Surrogate-model predictions

Hf5Si3(10-10) (P63/mcm)/Cu2SnS3(010) (Cc) junction
functional: estimated r²SCAN+rVV10
remark: this method failed a lab check: work of separation
interface separation energy: 3.31 J/m2

Rh(111) on B-ended NbB2(0001) (aluminium diboride structure)
functional: estimated r²SCAN+rVV10
remark: this method has passed no lab check, and failed one on pairs that react
work of interfacial separation per unit area: 5 J/m2

C2/m Sr2Ru3O10(100) on Pm-3m TaIr3(110)
functional: estimated r²SCAN+rVV10
interface separation energy: 3.41 J/m2

MgB9N(0001) (R-3m)/SnSe(100) (Pnma) junction
functional: estimated r²SCAN+rVV10
interface separation energy: 0.87 J/m2

DyH2(110) (Fm-3m)/KDyS2(10-14) (R-3m) junction
functional: estimated r²SCAN+rVV10
remark: this method failed a lab check: work of separation
interface separation energy: 0.9 J/m2

TbHg(110) (Pm-3m)/CaGeN2(100) (I-42d) junction
functional: estimated r²SCAN+rVV10
remark: this method failed a lab check: work of separation
interface separation energy: 2.64 J/m2

Cu2CdSiTe4(001) (I-42m)/RbMnF3(100) (Pm-3m) junction
functional: estimated r²SCAN+rVV10
interface separation energy: 0.51 J/m2

Pr2O2Te(103) (I4/mmm)/SrP(10-10) (P-62m) junction
functional: estimated r²SCAN+rVV10
interface separation energy: 1 J/m2